# Output of a DFT surrogate for known or invented materials (not calculations)

| Formula | Symmetry | Method | Remark | Estimated band gap E_g [eV] |
|---|---|---|---|---|
| Zr3SnAl2Sb | P2_1/m | ML-r2SCAN meta-GGA | - | 0.00 |
| Th2Ni2Ge | P4/mbm | ML-r2SCAN meta-GGA | - | 0.00 |
| Sr2YBTe2O11 | Amm2 | ML-r2SCAN meta-GGA | - | 3.35 |
| PdCuC | P6_3/mmc | ML-r2SCAN meta-GGA | - | 0.00 |
| Ba2LaGaO5 | P2_1/c | ML-r2SCAN meta-GGA | - | 4.25 |
| TmHO | P2_1/c | ML-r2SCAN meta-GGA | 4f levels left out | 4.00 |
| K6U3Te2Se3S4 | I-4m2 | ML-r2SCAN+rVV10 | - | 0.30 |
| Hf2LaIrO6 | P21/c | ML-r2SCAN meta-GGA | - | 1.91 |
| CeFeInCl6 | P4_2nm | ML-r2SCAN+U+rVV10 | - | 1.87 |
| Sc6Se5 | C2/m | ML-r2SCAN+rVV10 | - | 0.00 |
| CsTlGeBr6 | P312 | ML-r2SCAN+rVV10 | - | 2.08 |
| Fr2Sn(NH2)6 | P-3 | ML-r2SCAN meta-GGA | - | 2.82 |